{"formula": "MnB (101̄1)", "sg": "R32", "xc": "ML-RPBE", "adsorption energy of O by RPBE [eV]": -0.7}
{"formula": "Zr₂PS₂ (101̄1)", "sg": "R3̄m", "xc": "an ML model of the study of adsorption in HSE06 (starting from r2SCAN's structures)", "adsorption energy of H2O by HSE06 [eV]": -0.7}